Estimated by a model fitted to DFT

At the estimated HSE06 level, an extra F atom between lattice sites with a single Ta atom replacing B as its nearest neighbour in zinc-blende BAs (remark: shallow levels aren't counted) shows a 0/-1 charge-state transition energy above the VBM of 1.67 eV. According to ML-HSE06, F on O's site next to La on Al's site in rhombohedral LaAlO3 (space group R-3c) has a binding energy when E_F lies at the valence band's top of 0.02 eV. According to ML-predicted HSE06, substitutional Si on the O sublattice beside Fe substituting for Al in α-Al2O3 has a binding energy (positive if they attract) (Fe_Al(0) + Si_O(0) → Fe_Al–Si_O(0)) of 1.59 eV. At the surrogate HSE06 level, one B atom in place of a host Ga atom and one F atom in place of a host As atom on neighbouring sites in zinc-blende GaAs shows a stabilization energy of the pair in B_Ga(0) + F_As(0) → B_Ga–F_As(0) of 0.47 eV. At the surrogate HSE level, an interstitial vanadium atom adjacent to an interstitial N atom in monoclinic hafnium(IV) oxide (remark: shallow levels aren't counted) shows an E(0/+1) - E_VBM of 2.81 eV. At the ML-HSE06 level, interstitial Co next to interstitial Na in zinc-blende ZnSe shows a binding energy (positive if they attract) (between neutral defects) of 0.19 eV. According to estimated HSE06, a B_Hf substitution next to a N_i interstitial in Hf0.5Zr0.5O2 in hafnia's polar orthorhombic form, with Hf and Zr in alternate (001) planes (remark: shallow levels aren't counted) has an energy of the 0/-1 transition above the valence band top of 3.02 eV. According to ML-predicted r2SCAN, Lu atom at an interstitial site carrying total charge +3 in 4H-SiC has a migration barrier of 2.38 eV. At the ML-predicted HSE06 level, the Na_Ga-H_i complex in InGaZnO4 (space group P2/m) (an ordered alloy) shows a binding energy for Na_Ga(-1) + H_i(+1) → Na_Ga–H_i(0) of 1.06 eV. According to ML-predicted r2SCAN, vacancy-mediated Ge diffusion in Nb (space group Im-3m) (bcc, on Nb's site, paired with a vacancy of Nb) has a rate-limiting migration barrier of 1.01 eV. At the ML-predicted r2SCAN level, interstitial As atoms with charge -1 in YF3 (orthorhombic) shows a migration enthalpy of 0.57 eV. According to ML-estimated HSE06, the C_Ge-Na_i complex in diamond-cubic Ge (space group Fd-3m) has a reaction energy gain for C_Ge(0) + Na_i(+1) → C_Ge–Na_i(+1) of -0.13 eV. At the surrogate HSE06 level, the nearest-neighbour pair of one Ag atom in place of a host In atom and Sn substituting for In in zinc-blende InP (remark: shallow levels aren't counted) shows a transition level for +1/0 relative to the VBM of 0.02 eV. At the ML-HSE06 level, the first-neighbour pair formed by a single Cr interstitial and one F atom in an interstitial position in c-Si (remark: shallow levels aren't counted) shows a location of ε(+2/0) above the valence band edge of 0.24 eV. At the surrogate HSE06 level, one N atom in place of a host O atom and the W-on-Zr substitution side by side in monoclinic ZrO2 shows a binding energy when E_F lies at mid-gap of 1.28 eV. According to ML-HSE06, Pd(i) with charge 0 in LiTaO3 (space group R3c) (rhombohedral) has a rate-limiting migration barrier of 0.8 eV.